Surrogate-model predictions

Fm-3m Co(110) on P4/nmm ZrSiSe(001)
functional: estimated r2SCAN+rVV10
ideal work of separation (W_sep): 1.46 J m-2

orthorhombic AuSn₄(001) on an orthorhombic HfSi(001) substrate
functional: estimated r2SCAN+rVV10
ideal work of separation (W_sep): 1.8 J m-2

hexagonal MoS₂(0001) on an orthorhombic BaPdS₂(110) substrate
functional: estimated r2SCAN+rVV10
ideal work of separation (W_sep): 0.4 J m-2

Ni(111) on top of KCl(110)
functional: estimated r2SCAN+rVV10
remark: this method failed a lab check: a work of adhesion's change between two substrates
separation work: 0.57 J m-2

pyrite CoS₂(100) on a fcc Cu(100) substrate
functional: estimated r2SCAN+rVV10
ideal work of separation (W_sep): 1.93 J m-2

RuAl(110) on Li2O(111) (antifluorite structure)
functional: estimated r2SCAN+rVV10
remark: this method failed a lab check: a work of adhesion's change between two substrates
separation work: 0.72 J m-2

orthorhombic CaSnO₃(100) on a cubic SrF₂(110) substrate
functional: estimated r2SCAN+rVV10
ideal work of separation (W_sep): 1.01 J m-2

Al(111) on top of LiTaO₃(112̄0)
functional: estimated r2SCAN+rVV10
remark: this method failed a lab check: a work of adhesion's change between two substrates
separation work: 1.39 J m-2